Machine-learning estimates, not calculations

Hf on Ga moving with a neighbouring V_Ga [0] in GaSb (zinc-blende) was studied in ML-predicted r2SCAN, where its long-range migration barrier equals 1.91 eV. Within ML-estimated r2SCAN, the Hf_Si–V_Si complex in the -1 charge state in 3C-SiC is found to have a diffusion barrier of 4.12 eV. Ba migration by the vacancy mechanism in TaC [Fm-3m] (rock-salt, on Ta's site, paired with a vacancy of Ta) was studied in surrogate r2SCAN, where its long-range migration barrier equals 4.82 eV. Sc-site Mn with an adjacent Sc vacancy in charge state +1 in bixbyite Sc2O3 was studied in estimated HSE06, where its migration barrier equals 2.93 eV. Interstitial Br diffusion in LaAlO3 [R-3c] (rhombohedral, charge -1) was studied in ML-predicted r2SCAN, where its migration enthalpy equals 1.28 eV. Within ML-predicted r2SCAN, substitutional Al on the In sublattice diffusing with a In vacancy in the -3 charge state in zinc-blende InP is found to have a diffusion barrier of 2.13 eV. Within ML-estimated HSE06, the -1 state of substitutional La on the Cd sublattice diffusing with a Cd vacancy in CdTe [F-43m] (zinc-blende) is found to have a long-range migration barrier of 1.7 eV. Mobile interstitial Cr in charge state 0 in SiGe [F-43m] (ordered zinc-blende) was studied in ML-HSE06, where its migration barrier equals 1.07 eV. Within surrogate r2SCAN, Se on interstitial sites in charge state -2 in InGaZnO4 (ordered crystalline) is found to have a hopping barrier for long-range diffusion of 1.17 eV. The +2 state of diffusing Zr interstitials in ZnO [P63mc] (wurtzite) was studied in ML-predicted r2SCAN, where its migration barrier equals 1.14 eV. Vacancy-assisted Se on P sites (with V_P) [+2] in GaP (zinc-blende) was studied in ML-estimated r2SCAN, where its migration enthalpy equals 2.78 eV. Interstitial Sr atoms in the +2 charge state in silicon was studied in surrogate HSE06, where its diffusion barrier equals 1.56 eV. Substitutional N on the O sublattice diffusing with a O vacancy carrying total charge -1 in HfO2 [Pca21] (polar orthorhombic) was studied in ML-estimated HSE06, where its hopping barrier for long-range diffusion equals 2.91 eV. Within surrogate r2SCAN, interstitially diffusing Sb, q = +3 in ZnS [F-43m] (zinc-blende) is found to have a rate-limiting migration barrier of 1.27 eV. Within estimated HSE06, S interstitial, q = +2 in zinc-blende ZnTe is found to have an energy barrier for diffusion (excluding formation) of 0.86 eV. Within estimated HSE06, Al_i, q = -1 in GeO2 (α-quartz) is found to have a long-range migration barrier of 1.93 eV. As_i in charge state +3 in YF3 [Pnma] (orthorhombic) was studied in surrogate r2SCAN, where its energy barrier for diffusion (excluding formation) equals 1.72 eV. Ru in interstitial configuration carrying total charge +1 in BN (hexagonal) was studied in ML-estimated r2SCAN, where its energy barrier for diffusion (excluding formation) equals 0.42 eV. Within ML-r2SCAN, mobile interstitial Hf, q = +2 in rutile TiO2 is found to have a hopping barrier for long-range diffusion of 1.83 eV. Within surrogate r2SCAN, Bi_i(+1) in hafnon, HfSiO4 is found to have a migration barrier of 0.37 eV. The O_C-V_C pair, q = -2 in C (diamond-cubic) was studied in ML-r2SCAN, where its migration barrier equals 6.24 eV. Cu in interstitial configuration, q = 0 in Y3Al5O12 [Ia-3d] (garnet) was studied in ML-r2SCAN, where its migration energy equals 0.31 eV. Within ML-r2SCAN, tin hopping via vacancies in NiSi2 [Fm-3m] (fluorite-type, on Si's site, paired with a vacancy of Si) is found to have a kinetic barrier to long-range diffusion of 1.83 eV. Ru interstitial in the 0 charge state in zinc-blende BAs was studied in ML-predicted r2SCAN, where its long-range migration barrier equals 1.8 eV.